Rough figures, taken from calculations and perturbed at random

{"compound": "monoclinic HfO2", "system": "Ca on Hf's site next to N on O's site", "method": "approximate HSE06", "remark": "the host may rearrange around Ca_Hf–N_O(+5); Ca_Hf–N_O(+5) may not be converged; the host may rearrange around Ca_Hf(0); N_O(+5) may not be converged", "defect-pair binding energy for Ca_Hf(0) + N_O(+5) → Ca_Hf–N_O(+5) [eV]": 1.12}